Learned estimates of DFT results for real and hypothetical materials (not simulated directly)

Formula	Symmetry	System	Method	Remark	Result
Dy2Hg3Sn3	Pmmm, No. 47	-	ML-DFT (r2SCAN)	-	formation energy -0.45 eV atom⁻¹
monolayer α-In2Se3 (octahedral In down) on NiSi2(111)	-	-	ML-r²SCAN+rVV10 with HSE06 band edges	this method failed a lab check	electron Schottky barrier -0.44 eV
NaLaS2	Fm-3m	(110) surface, from the bulk band edges	ML-r²SCAN+rVV10	-	valence band maximum below the vacuum level 5.27 eV
V2O5 (divanadium pentoxide)	Cc, No. 9	-	ML-DFT (r2SCAN)	-	average linear thermal expansion coefficient at 300 K 10.2 ppm/K
Sc3S4	C2/m	(001) surface	ML-DFT (r2SCAN)	-	vacuum work function 4.12 eV
K(NH3)2NH2	C2221, No. 20	-	ML-r²SCAN+rVV10	-	hole eff. mass 5.8 mₑ
TmAu3	Pmmn	-	ML-DFT (r2SCAN)	-	G 33.8 GPa
Nb19Ge5	P2/m, No. 10	-	ML-DFT (r2SCAN)	-	intrinsic resistivity at 300 K 155 micro-ohm cm
Al12Cu6Ga	R-3	(11-20) surface	ML-DFT (r2SCAN)	-	surface energy γ 1.16 J m-2
BaTaPH4O8	P-1, No. 2	-	ML-DFT (r2SCAN)	-	G 24.6 GPa
F in Cu at 400 K	-	-	ML-DFT (r2SCAN)	-	grain-boundary segregation free energy ΔG_seg -1.01 eV
orthorhombic SrZrO3(001) on RbYS2(10-14)	-	-	ML-r²SCAN+rVV10 with HSE06 band edges	-	valence band offset of SrZrO3 with respect to RbYS2 -1.76 eV
SnSe (stannous selenide)	Fm-3m, No. 225	-	ML-HSE06 with spin–orbit coupling	-	conduction-band effective mass 0.145 mₑ
CrCoGe	P63/mmc, No. 194	-	ML-DFT (r2SCAN)	-	incompressibility 145 GPa
Fe9Co2NiRh2Au3	P4mm, No. 99	-	ML-DFT (r2SCAN)	-	estimated band gap 0.00 eV
SnGeSbS glass (atomic ratio Sn:Ge:Sb:S = 17:23:19:41)	-	-	ML-r²SCAN+rVV10	a learned potential made the glass	material density 4.63 g/cm³
Hg0.0625Ge0.9375/Ge0.1875Si0.8125 heterostructure on Si0.25Ge0.75(001)	-	-	ML-HSE06 with spin–orbit coupling	this method failed a lab check	valence band offset of Ge0.9375Hg0.0625 with respect to Si0.8125Ge0.1875 0.66 eV
Zn3(PaO4)2	Pm-3, No. 200	-	ML-DFT (r2SCAN)	-	incompressibility 151 GPa
Si–Ta–Y–O glass (23.2 at.% Si, 5.6 at.% Ta, 4.3 at.% Y and 66.9 at.% O)	-	-	an ML model of a learned potential	-	mass density ρ_m 3.42 g/cm³
AgBiSSe	P4/nmm	-	ML-r²SCAN+rVV10	-	G 24.1 GPa
HfGeWO6	Cmmm, No. 65	-	ML-DFT (r2SCAN)	without LO-TO splitting	ω_max(Γ) 823 cm^-1
W(110) on top of SnO(001)	-	-	ML-r²SCAN+rVV10	this method failed a lab check	ideal work of separation 1.85 J m-2
HfS2(0001) on Cs2PtCl6(111)	-	-	ML-r²SCAN+rVV10 with HSE06 band edges	-	valence band offset of HfS2 with respect to Cs2PtCl6 0.71 eV
Zr4C3S	P63/mmc, No. 194	-	ML-DFT (r2SCAN)	-	formation energy -1.30 eV atom⁻¹